ML estimates for known or invented materials:

ML-DFT-LDA run on Ca3Ga6Mg2RhY5 (space group R-3m, rhombohedral) finished: shear modulus = 35 GPa
ML-r2SCAN+rVV10 run on monoclinic Cu6Sn5(100)/high-temperature BaGeO3(001) interface (remark: this method failed a lab check) finished: work of separation = 0.7 J/m²
ML-r2SCAN meta-GGA run on Ca3Y10N12 (space group Pmmn) finished: mean lattice thermal conductivity with one isotope of each element at 300 K by the Boltzmann equation in r2SCAN = 6 W/(m K)
ML-r2SCAN+rVV10 with HSE06 band edges run on GeSe monolayer/AuIn2(111) interface (remark: this method failed a lab check) finished: electron barrier = 0.8 eV
ML-r2SCAN+rVV10 run on cubic GaSb(110)/chalcopyrite AgAlTe2(101) interface (remark: this method failed a lab check) finished: work of separation = 0.5 J/m²
ML-HSE06 hybrid DFT run on GeMg2S4 (space group I-4, tetragonal) finished: electronic permittivity = 4.4
ML-r2SCAN+rVV10 run on Al2ReTe4 (space group P-1, triclinic) finished: bulk modulus = 29 GPa
ML-HSE06 hybrid DFT run on La3N8Y5 (space group Cm, monoclinic) finished: electronic permittivity = 8.0